Throughout this document, values are a machine-learned model's estimates of what the named functional would produce, not calculations or measurements. Some random noise has been added.

If you need the binding energy (separated minus paired, all defects neutral) for the nearest-neighbour configuration of In substituting for Si and a single Pt atom replacing Si in SiGe (F-43m), ML-predicted HSE06 gives 0.16 eV.
In the ML-predicted HSE06 description of an extra Mo atom between lattice sites held at a dopant-vacancy complex of composition Sb3V in Ge (Fd-3m), the sequential binding energy (energy with which the preformed neutral cluster holds one further neutral interstitial) is 1.98 eV.
In the ML-predicted HSE06 description of the La_Ge substitutional defect with an extra Pd atom between lattice sites as its nearest neighbour in Ge (remark: all defects neutral), the pairwise binding energy is about 1.60 eV.
The ML-predicted HSE06 prediction for the binding energy (neutral pair relative to its separate neutral parts, positive if bound) of one Re atom in place of a host Si atom as a nearest neighbour of Na at a site normally held by Si in SiGe, ordered as zinc blende (the real alloy is random) is about 0.96 eV.
The association energy (energy released on pairing, with all species neutral) for the F-on-Ge substitution as a nearest neighbour of interstitial C in SiGe (F-43m), according to ML-predicted HSE06, is 3.7 eV.
The interstitial-to-cluster binding energy obtained with ML-predicted HSE06 for an extra Na atom between lattice sites bound to a dopant-vacancy complex of composition BiV in silicon (remark: all defects neutral) is 1.8 eV.
With exchange and correlation described by ML-predicted HSE06, the neutral-state binding energy for Ga substituting for Si and the Pt_Ge substitutional defect in adjacent positions in the SiGe, ordered as zinc blende (the real alloy is random) lattice is about 0.3 eV.
Within ML-predicted HSE06, the neutral-state binding energy for the F interstitial immediately neighbouring an extra Li atom between lattice sites in germanium comes to about 1.2 eV.
The ML-predicted HSE06 value of the pairing energy (isolated neutral defects minus neutral pair, positive if bound) for a defect pair in Si (Fd-3m) with F substituting for Si next to one Ta atom in place of a host Si atom is 2.66 eV.
We consider substitutional Pt on the Si site in the first coordination shell of C occupying one Si site in Si, for which the ML-predicted HSE06 binding energy (separated minus paired, all defects neutral) is 0.4 eV.
This section concerns one F atom in an interstitial position attached to the dopant-decorated vacancy Sb3V in germanium (remark: all defects neutral), whose interstitial trapping energy in ML-predicted HSE06 is 1.8 eV.
Evaluating the binding energy (neutral pair relative to its separate neutral parts, positive if bound) for one O atom in an interstitial position next to Au occupying one Si site in Si (Fd-3m) with ML-predicted HSE06 gives about 0.8 eV.
When Ge containing Cl at an interstitial site attached to a vacancy whose nearest neighbours include four In is treated with ML-predicted HSE06, the trap binding energy (last interstitial only, all species neutral, positive if trapped) is 3.5 eV.
Method: ML-predicted HSE06; property: defect-defect binding energy; structure: a complex of the O_i defect and the Ru_i defect at nearest-neighbour separation in germanium (remark: all defects neutral); value: about 0.8 eV.
Here the interstitial detachment energy (cost of moving the added interstitial far from the cluster, all species neutral) for a vacancy whose nearest neighbours include three As in silicon with interstitial Pd attached is given by ML-predicted HSE06 as about 2.6 eV.
